Rough figures, taken from calculations and perturbed at random.

The transition level above valence band (0/-2) for Al on Zr's site next to Al on Zr's site in monoclinic ZrO2 (P21/c), according to approximate HSE06, is 2.16 eV.
Next is the PdS2/InSe vdW heterojunction (remark: this method failed a lab check: barrier for holes), where approximate r²SCAN+rVV10 with HSE06 band edges puts the hole barrier from the lower sheet into the upper at about -0.16 eV.
The table lists the approximate r²SCAN+rVV10 with HSE06 band edges hole barrier from the lower sheet into the upper for the LaOCl/SiH vdW heterojunction (remark: this method failed a lab check: barrier for holes) as about 2.73 eV.
The approximate PBE0 functional places the transition level above valence band (-1/-3) for a nearest-neighbor Va_O–H_i pair in corundum (alumina) at about 8.27 eV.
The approximate HSE06 value of the energy relative to the main interface site (in place of Si, in the third atomic layer of Si) for Sb in place of Ge or Si at the interface of Ge on Si(111) (1.95×10¹⁴ per cm²) is -0.04 eV.
If approximate PBE0 is used for a nearest-neighbor Si_B–Va_B pair in h-boron nitride (remark: Si_B–v_B(-3) may not be converged), the resulting transition level above valence band (-2/-3) is about 6.0 eV.
Within the approximate r²SCAN approximation, the upper bound on the migration barrier (in all three dimensions) for As hopping between interstitial positions in zircon-type hafnium silicate (1- charge state) takes the value about 1.4 eV.
For boron replacing germanium or silicon at the interface between the Ge layer and the Si0.25Ge0.75(001) substrate (0.79×10¹⁴ atoms/cm²) (remark: the alloy is an ordered stand-in), we find the approximate r²SCAN segregation energy (from the interior of Ge) to be about 0.05 eV.
Next is Pb(111) on Sn-ended SrSnO3(010) (orthorhombic perovskite structure) (remark: this method failed a lab check: a work of adhesion's change between two substrates), where approximate r²SCAN+rVV10 puts the work of separation at about 0.8 J/m².
